Estimates, from a fitted model

ML-estimated thermal conductivity [W/(cm K)]:
Al2BAs6I18N7: 0.0107
In4Sb3As: 0.062
cubic Bi2Co21B6 (Fm-3m): 0.074
Mg2Ge0.1Sn0.9: 0.0421
ZnYb2S4: 0.0243
RbGaTe2: 0.0116
KAl6Ag3Te11: 0.0084
PbBr4: 0.0055
AgCrSeO: 0.0087
YPS3: 0.0163
Se4I2O15: 0.0127
RbAgI2: 0.00329
CeSbTe2O: 0.0073
Cu3NbS3.85Se0.15: 0.0362
CsCd4Bi3As6: 0.0079
In(FeSn3)4: 0.080
K4SCl2O4: 0.0095
Cs2NaBiI6: 0.00273
cubic Sn0.47Ca0.53S (Fm-3m): 0.0168
Cd0.96Ga0.04Se: 0.0464
Gd0.1Y0.9ErYbLuSi4O14: 0.0389
I-43d Sb4In3Ni3: 0.260
H7PbO4Cl3: 0.0087
Eu3Cu9H19Br8O19: 0.0219
Hg0.85Zn0.15S: 0.0078
CsK2CuO2: 0.0087
Mg2Ge0.14Si0.86: 0.0439
NbReO4: 0.055
Pb1.3Pt0.7O3.057: 0.0268
Li8IrS6: 0.0225
EuBr2: 0.0102
Al2Ge2S7: 0.0246